1. W (Im-3m), dilute Pt solute: ML-r2SCAN meta-GGA heat of solution from its element 0.9 eV
2. P63/mmc Zr(0001) on Fddd Sc2Te3(001): ML-r2SCAN+rVV10 with HSE06 band edges (remark: this method failed a lab check) electron barrier 0.1 eV
3. WNi on amorphous ZrO2: ML-r2SCAN meta-GGA (remark: a learned potential made the glass; this method failed a lab check) effective work function 4.2 eV
4. AlGaAs<sub>2</sub> (001)/Be<sub>5</sub>Au interface: ML-r2SCAN meta-GGA interface energy 1.0 J/m²
5. tetragonal SrMgF<sub>4</sub> (I4<sub>1</sub>/a, tetragonal): ML-r2SCAN+rVV10 formation energy -3.9 eV per atom
6. cubic MgZrRhZn (F-43m, cubic): ML-r2SCAN meta-GGA formation energy -0.5 eV per atom
7. tetragonal hafnium oxide (001) on top of Sb<sub>2</sub>Te (0001): ML-r2SCAN+rVV10 (remark: this method failed a lab check) work of separation 0.3 J/m²
8. crystalline Hf3RuC4 on amorphous HfO2: ML-r2SCAN meta-GGA (remark: a learned potential made the glass) unrelaxed work of separation 2.0 J/m²
9. crystalline MoTiC2 on amorphous ZrO2: ML-r2SCAN meta-GGA (remark: a learned potential made the glass) unrelaxed work of separation 1.5 J/m²
10. monoclinic Mn<sub>5</sub>PdZn<sub>4</sub>(44-1) surface (C2/m, monoclinic): ML-r2SCAN meta-GGA surface energy 1.5 J/m²
11. tetragonal Zn<sub>3</sub>AlSb<sub>3</sub>(201) surface (P4<sub>2</sub>/nmc, tetragonal): ML-r2SCAN+rVV10 surface energy 0.5 J/m²
12. amorphous GaSiTe (atomic ratio Ga:Si:Te = 21:9:70): an ML model of a learned potential density 5.0 g/cm³
13. interface of Al<sub>0.875</sub>Ga<sub>0.125</sub>P<sub>0.75</sub>Sb<sub>0.25</sub> with GaAs<sub>1−x</sub>Sb<sub>x</sub> (x = 0.5625) (substrate: Ge(110)): ML-HSE06+SOC (remark: this method failed a lab check) hole barrier from the first layer into the second -1.1 eV
14. amorphous Nb<sub>0.8</sub>Mg<sub>0.2</sub>O<sub>1.89</sub>N<sub>0.21</sub> deposited on single-layer tungsten disulfide: ML-r2SCAN with hybrid band edges (remark: a learned potential made the glass; this method failed a lab check) electron barrier 0.2 eV
15. orthorhombic Th<sub>2</sub>Zn<sub>3</sub>(301) surface (Pnma, orthorhombic): ML-r2SCAN meta-GGA work function 3.5 eV
16. rhombohedral Al<sub>7</sub>Ru<sub>9</sub>O<sub>19</sub> (R-3m, rhombohedral): ML-r2SCAN meta-GGA (remark: without LO-TO splitting) highest zone-center phonon frequency 781 cm⁻¹